# Surrogate-model predictions for possibly hypothetical materials (not calculations)

[an ML model of the study of a defect (r2SCAN+rVV10, against HSE06's band edges)] GaInSb2 (P-4m2), H interstitial (H_i) (remark: further charges may be stable): ΔEf of the defect at midgap under optimal growth conditions for its formation = 1.80 eV
[ML-r2SCAN+rVV10] CuAuSe2 (C2/m): plasma energy ħω_p = 2.82 eV
[ML-r2SCAN+rVV10] C11H12O5S (P-1), (-111) surface: specific surface energy = 0.13 J/m²
[ML-r2SCAN] CrSc15C8 (P3m1): plasma energy ħω_p = 1.31 eV
[ML-HSE06+D3] NaSb (P3221): predicted bandgap energy = 0.84 eV
[ML-r2SCAN] Sn2SeSO10 (P-1): high-frequency relative permittivity = 3.09
[ML-r2SCAN+rVV10] rutile IrO2(101) on top of hexagonal WSe2(0001) (remark: this method failed a lab check): work of interfacial separation = 0.51 J/m²
[ML-r2SCAN+rVV10] melt-quenched amorphous Hf0.6Li0.21Zr0.19O0.83N0.57 (remark: a learned potential made the glass): density (d) = 8.09 g/cc
[ML-r2SCAN] La2Ni3 on top of AlN(000-1): energy per unit interface area = 1.32 J/m²
[ML-HSE06] Cr2GeTe4 (Cm): predicted bandgap energy = 0.00 eV
[ML-HSE06+SOC] CdSe/InAsP (P content 37.5%) heterostructure, (110) orientation, at the in-plane lattice constant of ZnTe (remark: this method failed a lab check): electron barrier from CdSe into InAs0.625P0.375 = -0.17 eV
[ML-r2SCAN] BeCaGeSe4 (Ama2): predicted bandgap energy = 1.86 eV
[ML-r2SCAN] Rh2Ba3Ge3 (Cmcm), neutral missing Ge atom (v_Ge), in the germanium-rich limit: defect formation enthalpy ΔHf = 1.90 eV
[ML-LDA] Ge7Ru9 (Pm-3m): bulk modulus K = 265 GPa
[ML-r2SCAN+rVV10] single-layer phosphorene contacted by HfN(100): Wad (unrelaxed) = 1.82 J/m²
[ML-r2SCAN] HgGa9Lu3Na2O20 (R3): formation energy from the elements = -2.33 eV atom⁻¹